Estimates only: a machine-learned model predicted what each named method would give, and no value below is a calculation or measurement. Some random noise has been added.

In the case of a nearest-neighbor Bi_Si–Mn_Si pair in diamond cubic Si (Fd-3m), the binding energy for neutral pair from neutral constituents (positive means attraction) from surrogate HSE06 hybrid DFT is 1.74 eV.
Surrogate HSE06 hybrid DFT predicts the association energy for neutral defects (positive = bound) for Si on O's site next to interstitial Ta in rutile SnO2 (P42/mnm) to be about -0.74 eV.
Property: interfacial work of separation; system: W (110) bonded to baddeleyite-structured HfO$_2$ (-111) with 11.5 C atoms per square nanometre in between (remark: not checked against measurements); surrogate r2SCAN meta-GGA value: 0.9 J/m^2.
The surrogate r2SCAN+rVV10 number for the work of adhesion (energy per area to part the interface into relaxed surfaces, leaving the impurity where the energy is lower) of Sr (001) in contact with Ti-ended TiB$_2$ (0001) across an interface containing H at a coverage of 1.83 ML (remark: this method has passed no lab check, and failed one on pairs that react) is 1.3 J/m^2.
Our surrogate r2SCAN+rVV10 estimate of the interfacial work of separation (both surfaces relaxed, impurity retained by the one that binds it more strongly) for Pt (111) on B-ended TiB$_2$ (0001) with 1.3e15 atoms/cm² of Mg where the two meet (remark: this method has passed no lab check, and failed one on pairs that react) is about 5.2 J/m^2.
Surrogate r2SCAN+rVV10 work of separation (relaxed, with the impurity staying on whichever surface gives the lower energy) for Sb (0001) on TaN-ended Ta$_2$N (-12-11) with an amount of O equivalent to 0.86 ML where the two meet (remark: this method has passed no lab check, and failed one on pairs that react): about 0.74 J/m^2.
The surrogate r2SCAN meta-GGA segregation energy (energy change on moving the dopant from inside the semiconductor to its most stable interface site) for the W_i defect in the interfacial region of HfZn$_2$/Si (001) (remark: an idealized interface) is -2.5 eV.
For α-cristobalite-structured SiO$_2$ (001) coated with Al$_3$Sc (111), with 0.40 ML of B at the boundary (remark: not checked against measurements), the work of separation (relaxed separated slabs minus the joined interface, per unit area, with the impurity on its preferred side) expected from surrogate r2SCAN meta-GGA is 1.2 J/m^2.
For Se on O's site next to Sn on In's site in bixbyite In2O3 (Ia-3), we find the surrogate HSE06 hybrid DFT binding energy (positive if they attract) (between neutral defects) to be about -0.54 eV.
This section concerns the Pb (001)/rock salt-structured TaN (110) boundary decorated with H at a coverage of 0.56 ML (remark: this method has passed no lab check, and failed one on pairs that react), whose separation energy per unit area (after relaxation, impurity kept on the side that minimizes the energy) in surrogate r2SCAN+rVV10 is about 1.1 J/m^2.
